Calculated results with some random noise added

With approximate HSE06, we obtain for Nb substituting for Hf next to Lu substituting for Hf in baddeleyite-type HfO₂ an E(-/0) - E_VBM of 4.35 eV.